At the ML-r2SCAN level, Mg3N2 in P-3m1 shows an elastic constant (C12) of 89 GPa.

At the ML-r2SCAN level, Li3HfAs4Pt2O18 in C2/c shows an isochoric specific heat at 298 K of 0.428 J/(g K).

According to ML-HSE06, AgRbCl2 in Cmcm has an estimated least direct gap with spin-orbit coupling of 3.75 eV.

At the ML-r2SCAN with HSE06 band edges level, Nb substituting for Th in ekanite (ThCa2Si8O20) (remark: further charges may be stable) shows a transition level below conduction band (0/-1) of 0.80 eV.

According to ML-r2SCAN, AlMgSr2 in Fm-3m has a colour CIELAB (L*) of 83.7.

At the ML-r2SCAN with HSE06's shift level, a-(MgO)0.907(In2O3)0.093 (remark: a learned potential made the glass; this method failed a lab check) shows a refractive index at 633 nm of 1.804.

At the ML-r2SCAN+rVV10 level, Ni2NbS3 in P21/m shows a resistivity times mean free path along worst axis of 109 ×10⁻¹⁶ Ω m².

At the ML-r2SCAN level, GaPtNiHf in F-43m shows a wavelength (dip in reflectance) of 585 nm.